# Predictions of a model fitted to DFT for materials that may not exist (not first-principles results)

WZn2Co4 (space group Immm) | ML-r2SCAN meta-GGA | Debye temperature: 411 K
Fe4ZrSi8 (space group I4/mmm, no. 139) | ML-r2SCAN meta-GGA | Debye temperature: 684 K
SnRu2Al (space group P4/mmm) | ML-r2SCAN meta-GGA | Debye temperature: 452 K
Mg5ZnIn3Ga3 (space group P-3m1) | ML-r2SCAN meta-GGA | Debye temperature: 203 K
Re4Cd3Sb8Te2O27 (space group P3c1, no. 158) | ML-r2SCAN+rVV10 | Debye temperature: 278 K
Sb6C2Bi3 (space group I4/mmm) | ML-r2SCAN+rVV10 | Debye temperature: 186 K
ZnPdCaSr (space group Amm2, no. 38) | ML-r2SCAN meta-GGA | Debye temperature: 214 K
Fe2Na3F9 (space group P-3, no. 147) | ML-r2SCAN meta-GGA | Debye temperature: 372 K
C13H22La2Si2Zn (space group P-1) | ML-r2SCAN+rVV10 | Debye temperature: 320 K
NiBa (space group C2/m) | ML-r2SCAN meta-GGA | Debye temperature: 132 K
Y6Al3CuNi4 (space group P-3m1) | ML-r2SCAN meta-GGA | Debye temperature: 303 K
V4InSnC2 (space group P-6m2) | ML-r2SCAN meta-GGA | Debye temperature: 515 K